Q: What does ML-DFT (r2SCAN) give for monoclinic Rh2TiS4 (No. 12)?
A: The TD is 416 K.

Q: What does ML-DFT (r2SCAN) give for Mg12Zr15Te8Pt2 (P63/mcm)?
A: The plasmonic figure of merit −ε′/ε″ at 633 nm is 0.04.

Q: What does ML-r²SCAN+rVV10 give for monoclinic GaLuBa2N (No. 11)?
A: The perceptual lightness L* is 66.9.

Task: estimate the ML-r²SCAN+rVV10 result for Sr3In2GeBi6 (P-3m1).
Answer: mean imaginary dielectric constant ε₂ due to interband transitions at wavelengths of 800 to 2500 nm 42.2

Task: estimate the ML-DD-r²SCANH with spin-orbit coupling result for RhGeTe (P21/c).
Answer: DD-r2SCANH minimum direct gap minus fundamental gap 0.215 eV

Q: What does ML-DFT (r2SCAN) give for orthorhombic Ag8Zr24B3C (No. 38)?
A: The mean acoustic wave velocity is 2.74 km/s.

Q: What does ML-DFT (r2SCAN) give for trigonal TaRbSb2 (No. 147)?
A: The average volume per atom is 34.6 Å^3/atom.

Task: estimate the ML-DFT (r2SCAN) result for trigonal ReNi2B3Rh (No. 147).
Answer: bulk modulus 275 GPa